GeSiB$_{5}$ [Cm, monoclinic] / ML-r2SCAN meta-GGA / density: 3.3 g/cm³
BAs [P4$_{2}$/mnm, tetragonal], interstitial magnesium atom (Mg$_{i}$) / ML-r2SCAN, against HSE06's band edges / defect's deepest level, from the nearer band edge: 0.48 eV
BaRhZn [P4/n, tetragonal] / ML-r2SCAN meta-GGA / resistivity times mean free path along worst axis: 47 ×10⁻¹⁶ Ω m²
Fe2CoB2O6 [P21/c] / ML-r2SCAN+U / log moment slope with log volume: 0.1